Estimated by a model fitted to DFT

Calculations on P63/mmc Ru(10-11) on Pm-3n Nb3Ge(100) with ML-estimated r²SCAN+rVV10 yield a work of separation of 5.1 J/m².
With ML-estimated r²SCAN+rVV10, we obtain for tetragonal InBi(001) with a tetragonal TaO2(100) overlayer a work of separation of 0.7 J/m².
With ML-estimated r²SCAN+rVV10, we obtain for tetragonal LuVO4(100) with a tetragonal ZnF2(110) overlayer a work of separation of 1.2 J/m².
With ML-estimated r²SCAN+rVV10, we obtain for cubic BaTe(100) with a rutile-type RuO2(110) overlayer (remark: this method failed a lab check: work of separation) a work of separation of 1.2 J/m².
Calculations on Cmcm Zr3AlN(001) on Fm-3m Ba2MgWO6(100) with ML-estimated r²SCAN+rVV10 (remark: this method failed a lab check: work of separation) yield a work of separation of 2.6 J/m².
With ML-estimated r²SCAN+rVV10, we obtain for cubic BaSnO3(110) with a hexagonal Hf5Ge3(10-11) overlayer (remark: this method failed a lab check: work of separation) a work of separation of 3.3 J/m².
With ML-estimated r²SCAN+rVV10, we obtain for hexagonal Si3N4(10-10) with a cubic Pd3Sn(110) overlayer (remark: this method failed a lab check: work of separation) a work of separation of 2.6 J/m².
Calculations on P4/nmm PbClF(001) on Fm-3m LiI(100) with ML-estimated r²SCAN+rVV10 yield a work of separation of 0.6 J/m².
Calculations on monoclinic MoO2(010) with a tetragonal InBi(102) overlayer with ML-estimated r²SCAN+rVV10 yield a work of separation of 0.6 J/m².
Calculations on tetragonal KN3(001) with a cubic TiC(100) overlayer with ML-estimated r²SCAN+rVV10 (remark: this method failed a lab check: work of separation) yield a work of separation of 1 J/m².
Calculations on tetragonal Pd4S(110) with a 413 MAX phase AlTi4N3(0001) overlayer with ML-estimated r²SCAN+rVV10 yield a work of separation of 5 J/m².
Calculations on tetragonal Ta2Si(211) with a cubic HfC(100) overlayer with ML-estimated r²SCAN+rVV10 yield a work of separation of 2.8 J/m².
Calculations on SiC(111)B [F-43m] with an orthorhombic MoGe2(001) overlayer with ML-estimated r²SCAN+rVV10 (remark: this method failed a lab check: work of separation) yield a work of separation of 3.2 J/m².
With ML-estimated r²SCAN+rVV10, we obtain for B1 MgO(100) with a tetragonal Y2Ge2O7(001) overlayer a work of separation of 0.9 J/m².
With ML-estimated r²SCAN+rVV10, we obtain for P63/mmc Zr(0001) on Fm-3m Co2MnGa(110) a work of separation of 4.3 J/m².
Calculations on cubic TiC(100) with a cubic VH2(111) overlayer with ML-estimated r²SCAN+rVV10 yield a work of separation of 2.3 J/m².